Estimates, from a fitted model

# ML-estimated energy gap [eV]; ML-estimated thermal conductivity κ [W/(cm K)]
YbV$_{0.7}$P$_{0.3}$O$_4$: 3.76 0.0357
AsCs$_3$Sb$_2$Se$_6$: 1.57 0.0053
Ag0.99Cl0.01InO2: 2.47 0.073
OsSe$_{0.78}$S$_{1.22}$: 1.69 0.137
Cs2KVCl6: 2.55 0.0078
RbZn$_2$As$_3$O$_{10}$: 4.27 0.0202
TlAsP$_2$S$_6$: 2.31 0.0090
Cu$_{2.1}$Zn$_{1.04}$Sn$_{0.024}$Ge$_{0.456}$Si$_{0.48}$S$_4$: 2.38 0.0191
Rb1.56Ni1.26Ti6.74O16: 2.43 0.0193
CoP$_{0.03}$Sb$_{2.97}$ [Im$\bar{3}$]: 0.25 0.091
AlAs$_{0.64}$Sb$_{0.36}$ [F$\bar{4}$3m]: 1.73 0.283
Cs$_2$Rb$_2$Zr$_2$In$_2$Se$_9$: 2.11 0.0059
Yb$_2$Te$_3$: 0.86 0.0116
Na$_2$TiP$_2$O$_8$ [P2$_1$/c]: 3.37 0.0231
SnTe$_2$ [I$\bar{4}$2d]: 0.35 0.0148
VIO: 1.71 0.0406
RbSb$_{0.94}$In$_{0.06}$Te$_2$: 0.62 0.00480
CaSbBr$_{0.94}$Cl$_{0.06}$O$_2$: 3.54 0.0148
Ni3V1.98Ti0.02O8: 2.32 0.054
Co0.02In1.98O3: 3.12 0.101
CoGe(InS3)2: 1.88 0.0157
Sr$_{0.92}$Sn$_{0.08}$S: 3.55 0.0278
Na$_2$In$_4$Ge$_2$Te$_6$Se: 1.03 0.00443
Ti$_{1.9}$Cu$_{0.1}$O$_3$: 0.32 0.0385